Within ML-hybrid DFT (HSE06), a phosphorus-on-sulfur substitution in RbAg$_3$S$_2$ (space group C2/m, monoclinic) (remark: further charges may be stable) is found to have a (0/+) defect level above the top of the valence band of 0.16 eV. An yttrium-on-strontium substitution in SrLa$_2$Al$_2$O$_7$ (space group I4/mmm, tetragonal) was studied in ML-hybrid DFT (HSE06) (remark: further charges may be stable), where its (0/+) defect level above the top of the valence band equals 4.40 eV. Within ML-r2SCAN with HSE06 band edges, N on O's site in La2Si2O7 (space group P-1) (remark: further charges may be stable) is found to have a (0/+) defect level above the top of the valence band of 1.55 eV. Within ML-hybrid DFT (HSE06), a native oxygen interstitial in Y$_2$CoBiB$_4$O$_{12}$ (space group C2, monoclinic) (remark: further charges may be stable) is found to have a (0/+) defect level above the top of the valence band of 0.70 eV. Within ML-hybrid DFT (HSE06), a missing oxygen atom in SmOBr (space group R-3m, rhombohedral) (remark: further charges may be stable; 4f levels left out) is found to have a (0/+) defect level above the top of the valence band of 3.54 eV. Ni on Mo's site in In2MoO6 (space group P42/mnm) was studied in ML-DD-RSH-CAM (remark: further charges may be stable), where its (0/+) defect level above the top of the valence band equals 1.10 eV. Within ML-DD-RSH-CAM, a missing nitrogen atom in SrC$_2$O$_2$N$_2$ (space group R3c, rhombohedral) (remark: further charges may be stable) is found to have a (0/+) defect level above the top of the valence band of 4.13 eV. A sulfur-on-fluorine substitution in K$_4$Rb$_2$Ge$_3$F$_{18}$ (space group P-4m2, tetragonal) was studied in ML-r2SCAN with HSE06 band edges (remark: further charges may be stable), where its (0/+) defect level above the top of the valence band equals 3.42 eV. Within ML-hybrid DFT (HSE06), a nitrogen-on-oxygen substitution in Mg$_3$ZnO$_4$ (space group P4/mmm, tetragonal) (remark: further charges may be stable) is found to have a (0/+) defect level above the top of the valence band of 0.59 eV. An oxygen-on-iodine substitution in ZrI$_2$ (space group P2$_1$/m, monoclinic) was studied in ML-DD-RSH-CAM (remark: further charges may be stable), where its (0/+) defect level above the top of the valence band equals 0.18 eV. Within ML-r2SCAN with HSE06 band edges, Cl on O's site in BaLa2PtO5 (space group P4/mbm) (remark: further charges may be stable) is found to have a (0/+) defect level above the top of the valence band of 2.78 eV. Y on Ba's site in Ba2ZnMoO6 (space group Fm-3m) was studied in ML-hybrid DFT (HSE06) (remark: further charges may be stable), where its (0/+) defect level above the top of the valence band equals 3.09 eV. Interstitial H in Sr2Ti3O8 (space group C2/m) was studied in ML-hybrid DFT (HSE06) (remark: further charges may be stable), where its (0/+) defect level above the top of the valence band equals 3.77 eV. A sulfur-on-chlorine substitution in TaI$_2$Cl$_2$ (space group Immm, orthorhombic) was studied in ML-hybrid DFT (HSE06) (remark: further charges may be stable), where its (0/+) defect level above the top of the valence band equals 0.47 eV. Within ML-hybrid DFT (HSE06), a nitrogen-on-oxygen substitution in Sr$_4$RhNbO$_8$ (space group Cmmm, orthorhombic) (remark: further charges may be stable) is found to have a (0/+) defect level above the top of the valence band of 0.56 eV. An aluminum-on-zinc substitution in Zn$_2$Si$_2$SbAs$_3$ (space group C2, monoclinic) was studied in ML-r2SCAN with HSE06 band edges (remark: further charges may be stable), where its (0/+) defect level above the top of the valence band equals 1.37 eV.